CrMg4O8Ta (P-1), for T = 300 K
functional: ML-r2SCAN+U
κL (isotopically pure): 8.3 W/(m K)

Ba2Nb5O9(001) (P4/mmm)/cuprous chromite (1-102) (R-3m)
functional: ML-r2SCAN+rVV10 with HSE06 band edges
remark: this method failed a lab check
electron Schottky barrier: 1.43 eV

AuGaY2 (Pm)
functional: ML-r²SCAN
predicted VBM–CBM gap: 0.00 eV

Fe9Ge7Pb2 (P6/mmm)
functional: ML-r2SCAN, quasi-harmonic to first order
r2SCAN-calculated average linear thermal expansivity at T = 300 K: 13.9 10⁻⁶/K

LaPtBr7 (P21)
functional: ML-r2SCAN0
static εr: 6.7

Ni3Mo2O9 (P21/m)
functional: ML-HSE
predicted VBM–CBM gap: 3.98 eV

Al2Ca2Co3InLa2 (C2/c)
functional: ML-r²SCAN
r2SCAN plasma frequency: 1.71 eV

(111)-oriented PbScSe2 surface (P-1)
functional: ML-r²SCAN
surface energy: 0.30 J/m²

palladium(110) contact to 1L zirconium trisulfide
functional: ML-r2SCAN+rVV10
rigid work of separation: 2.25 J/m²

AlBeLa3S7 (P63), Li substitutional on Be
functional: ML-r2SCAN with HSE06 band edges
remark: further charges may be stable
(0/-) level relative to the valence band maximum: 0.51 eV

NpBr2Cl3 (Imm2)
functional: ML-r2SCAN+rVV10
hole mass: 9.3 m_0

ordered Rb3Mg1.5Cd1.5GeSe6 (Cc)
functional: ML-r2SCAN and r2SCAN+rVV10
ε∞: 4.65

W2NiP3 (Cm), (22-1) surface
functional: ML-r²SCAN
WF: 4.87 eV

silver niobate–lead titanate heterointerface, (001) orientation, at the in-plane lattice constant of SrSnO3
functional: an ML model of a dielectric-dependent hybrid with spin–orbit coupling
remark: this method failed a lab check
valence-band edge of AgNbO3 above that of PbTiO3: -0.26 eV

CuMoTe4W (I222), H interstitial defect
functional: an ML model of the study of a defect (r2SCAN+rVV10, against HSE06's band edges)
remark: further charges may be stable
defect formation energy E_f (EF at midgap, most favorable chemical potentials): 1.42 eV

Ga4NiSc2 (P-1)
functional: ML-GGA-PBEsol
K0: 100 GPa

KSb0.75Ta0.25O3–Pb0.5Sr0.5TiO3 heterointerface, (001) orientation, at the in-plane lattice constant of PbZrO3
functional: an ML model of a dielectric-dependent hybrid with spin–orbit coupling
remark: this method failed a lab check
conduction-band edge of Sr0.5Pb0.5TiO3 above that of KTa0.25Sb0.75O3: 1.28 eV

LaPt2P7F24 (R3m), (01-12) surface
functional: ML-r2SCAN+rVV10
surface energy: 0.13 J/m²

palladium ditelluride contact to 1L molybdenum ditelluride
functional: ML-r2SCAN+rVV10 with HSE06 band edges
remark: this method failed a lab check
electron Schottky barrier: 0.84 eV

MnScGaS4 (Pnma)
functional: ML-r²SCAN
remark: without LO-TO splitting
maximum zone-center phonon frequency (no LO-TO splitting): 395 cm^-1

Ge3In4 (P1)
functional: ML-r²SCAN
remark: without LO-TO splitting
maximum zone-center phonon frequency (no LO-TO splitting): 218 cm^-1

amorphous As38Ge15Se30Te17
functional: ML-r2SCAN+D3
remark: a learned potential made the glass
energy of formation (E_form): 0.01 eV/atom

Sr3Au on amorphous ZrO2
functional: ML-r²SCAN
remark: a learned potential made the glass
unrelaxed work of adhesion: 2.65 J/m²

ZrGa/6H-SiC(0001)
functional: ML-r2SCAN with HSE06 band edges
remark: this method failed a lab check
electron Schottky barrier: 0.83 eV